Machine-learning estimates, not calculations

- triclinic Mg<sub>2</sub>V<sub>2</sub>O<sub>7</sub>(010) on top of tetragonal RbAlF<sub>4</sub>(001): estimated r2SCAN+rVV10 work of separation W<sub>sep</sub> 0.2 J m⁻²
- cubic NiMnSb(111) on top of hexagonal Re(10-10): estimated r2SCAN+rVV10 work of separation W<sub>sep</sub> 4 J m⁻²
- body-centered cubic V(110) on top of tetragonal NbPd<sub>3</sub>(001): estimated r2SCAN+rVV10 work of separation W<sub>sep</sub> 5 J m⁻²
- Fm-3m TaN(100) on R-3m LiRhO2(0001): estimated r2SCAN+rVV10 (remark: this method failed a lab check: work of separation) work of separation W<sub>sep</sub> 0.9 J m⁻²
- rhombohedral Ti<sub>2</sub>O<sub>3</sub>(11-20) on top of cubic Ir(100): estimated r2SCAN+rVV10 work of separation W<sub>sep</sub> 3.1 J m⁻²
- Fm-3m Co(111) on Fm-3m NaF(100): estimated r2SCAN+rVV10 (remark: this method failed a lab check: work of separation) work of separation W<sub>sep</sub> 0.4 J m⁻²
- tetragonal FePt(100) on top of orthorhombic Pb<sub>2</sub>OClF(010): estimated r2SCAN+rVV10 (remark: this method failed a lab check: work of separation) work of separation W<sub>sep</sub> 0.8 J m⁻²
- hexagonal NbSe<sub>2</sub>(0001) on top of monoclinic Nb<sub>2</sub>Se(001): estimated r2SCAN+rVV10 work of separation W<sub>sep</sub> 0.9 J m⁻²
- trigonal Sb<sub>2</sub>Te(0001) on top of CsCl-type TiTc(110): estimated r2SCAN+rVV10 work of separation W<sub>sep</sub> 2.4 J m⁻²
- rhombohedral KLaO<sub>2</sub>(0001) on top of post-perovskite CaPtO<sub>3</sub>(010): estimated r2SCAN+rVV10 work of separation W<sub>sep</sub> 1 J m⁻²
- cubic FeNi<sub>3</sub>(111) on top of hexagonal Zr<sub>5</sub>Al<sub>3</sub>C(0001): estimated r2SCAN+rVV10 work of separation W<sub>sep</sub> 3.8 J m⁻²
- cubic Ir(100) on top of rhombohedral KErS<sub>2</sub>(10-11): estimated r2SCAN+rVV10 (remark: this method failed a lab check: work of separation) work of separation W<sub>sep</sub> 1.5 J m⁻²